Machine-learning estimates, not calculations

| Crystal | Symmetry | System | Method | Eb (energy released on pairing) for V_{O}^{-1} + Fe_{i}^{-1} → (V_{O}–Fe_{i})^{-2} [eV] |
|---|---|---|---|---|
| monoclinic HfO2 | P21/c | vacancy of O next to interstitial Fe | ML-HSE06 | 1.46 |